Rough figures, taken from calculations and perturbed at random.

For a system consisting of a scandium dopant on a silicon site complexed with a boron dopant on a carbon site in 4H-SiC (remark: B_C–Sc_Si can rearrange into a lower defect), the approximate HSE06 pair binding energy (Fermi level in the middle of the gap, > 0 is attractive) is about -0.62 eV.
Approximate HSE06 puts the pair binding energy (Ti_{Mo} (q = -1) + V_{S} (q = 0) -> (Ti_{Mo}-V_{S}) (q = -1), > 0 is attractive) for a sulfur vacancy complexed with a titanium dopant on a molybdenum site in 2H-MoS2 at about 0.14 eV.
For reference, the approximate HSE06 pair binding energy (Ga_{Si} (q = -1) + C_{i} (q = 0) -> (Ga_{Si}-C_{i}) (q = -1), > 0 is attractive) for interstitial carbon complexed with a substitutional gallium atom in diamond cubic Si (No. 227) is 0.5 eV.
For interstitial oxygen complexed with a silicon vacancy in β-Si3N4 (remark: v_Si–O_i(-4) may not be converged; v_Si–O_i can rearrange into a lower defect; v_Si can rearrange into a lower defect; the host may rearrange around O_i(-2)), the pair binding energy (V_{Si} (q = -2) + O_{i} (q = -2) -> (V_{Si}-O_{i}) (q = -4), > 0 is attractive) expected from approximate PBE0 is 0.5 eV.
Here the pair binding energy (In_{Hf} (q = -1) + Sr_{Hf} (q = 0) -> (In_{Hf}-Sr_{Hf}) (q = -1), > 0 is attractive) for a strontium dopant on a hafnium site complexed with an indium dopant on a hafnium site in monoclinic HfO2 (No. 14) (remark: the host may rearrange around In_Hf–Sr_Hf(-1); the host may rearrange around Sr_Hf(0)) is given by approximate PBE0 as 0.95 eV.
